According to ML-r²SCAN+rVV10 with HSE06 band edges, F-43m GaAs(100) on I4/mmm K2HgO2(001), fit 2 has a VBO (film − the substrate) of 2.69 eV.